Surrogate-model predictions

Crystal & Functional & Remark & Interfacial work of separation [J/m²] \\
\hline
CuAl(10-1) (C2/m)/TaNi$_3$(001) (Pmmn) interface & ML-predicted r2SCAN+rVV10 & - & 4.1 \\
Pd$_2$B(010) (Pnnm)/MgAu(110) (Pm-3m) interface & ML-predicted r2SCAN+rVV10 & - & 2.6 \\
Cr(110) (Im-3m)/ScSe(100) (Fm-3m) interface & ML-predicted r2SCAN+rVV10 & - & 1.9 \\
Pm-3m LaZn(100) on R-3m KPrS2(0001) & ML-predicted r2SCAN+rVV10 & this method failed a lab check: work of separation & 0.4 \\
ScPd$_3$(100) (Pm-3m)/BaCu$_2$O$_2$(101) (I4$_1$/amd) interface & ML-predicted r2SCAN+rVV10 & this method failed a lab check: work of separation & 1.5 \\
Fm-3m NbN(100) on Pm-3m CsHgF3(110) & ML-predicted r2SCAN+rVV10 & this method failed a lab check: work of separation & 2.3 \\
Zr$_2$Se(010) (Pnnm)/IrSi(010) (Pnma) interface & ML-predicted r2SCAN+rVV10 & - & 3.4 \\
Ni$_3$Se$_2$(01-12) (R32)/Ca$_3$SnO(110) (Pm-3m) interface & ML-predicted r2SCAN+rVV10 & this method failed a lab check: work of separation & 1.4 \\